crystal; symmetry; system; method; remark; result
non-crystalline (Ta2O5)0.325(TiO2)0.331(GeO2)0.225(SiO2)0.119; -; -; ML-r2SCAN with HSE06's shift; "a learned potential made the glass; this method failed a lab check"; predicted Tauc gap 4.48 eV
AgMgTe2; Amm2; -; ML-r2SCAN+rVV10; -; plasma frequency 4.07 eV
Ti2ON2; C2/m; (20-1) surface; ML-r2SCAN+rVV10; -; ionization potential 6.35 eV
BaCu3Ga; Imma; -; ML-r²SCAN; -; plasma frequency 3.16 eV
AuKS4Sn2; P-3m1; -; ML-r2SCAN+rVV10; -; shear modulus 16.3 GPa
CaInSe2W; P-6m2; -; ML-r²SCAN; -; predicted band gap 0.00 eV
(110) Sb3SrTi2 surface; P-4m2; -; ML-r²SCAN; -; adsorption energy of H by r2SCAN -0.44 eV
(312) AgGaGeSe4 surface; I-4; -; ML-r²SCAN; -; surface energy 0.44 J/m²
Sc2RhIr; Fm-3m; -; ML-HSE06; -; predicted band gap 0.00 eV
NaZr2Ti9S26; I-4m2; -; ML-LDA; -; predicted band gap 0.00 eV
Li8N2S; I4_1md; antisite sulfur on the nitrogen sublattice, in the growth regime where the defect forms most readily; ML-r2SCAN with HSE06 band edges; further charges may be stable; formation energy with Fermi level in mid gap 0.79 eV
BaNaO4P; R3m; -; ML-HSE06; -; electronic permittivity 2.59
SrGeO3(11-1) [C2/c]/GaAs(111)B [F-43m], fit 2; -; -; ML-r2SCAN+rVV10; this method failed a lab check; work of separation 0.80 J/m²
non-crystalline (Al2O3)0.68(Li2O)0.32; -; -; ML-r2SCAN+rVV10; a learned potential made the glass; density 2.74 g/cm³
Zr on top of a-Al2O3, with 2 O/nm² at the interface; -; -; ML-r²SCAN; "a learned potential made the glass; this method failed a lab check"; effective work function 3.66 eV
non-crystalline Si0.57Ta0.43O1.4N0.54; -; -; ML-r²SCAN; a learned potential made the glass; formation energy -2.30 eV/atom